According to ML-DFT (r2SCAN), Tl2Co(H2P2O7)2·2H2O [#2] has a shear modulus of 11.2 GPa.
At the ML-r²SCAN+U level, Cu2Ti2HfO8 [#12] shows a shear modulus of 57 GPa.
At the ML-DFT (r2SCAN) level, Sc5Cu6 [#156] shows a shear modulus of 30.1 GPa.
At the ML-r²SCAN+rVV10 level, ZnNiSb2Se6 [#4] shows a shear modulus of 16.7 GPa.
At the ML-DFT (r2SCAN) level, Ti9Sn4Ni [#164] shows a shear modulus of 57 GPa.
According to ML-DFT (r2SCAN), Ta3NbRu [C2/m] has a shear modulus of 91 GPa.
According to ML-DFT (r2SCAN), Ba2Zn6Sn [#164] has a shear modulus of 14.8 GPa.
According to ML-DFT (r2SCAN), TiRhZn [#63] has a shear modulus of 67 GPa.